Values estimated by a neural network for known or invented materials

A dilute Zr solute in In (Fm-3m) was studied in ML-r²SCAN, where its E_sol relative to the pure solute element equals -0.5 eV.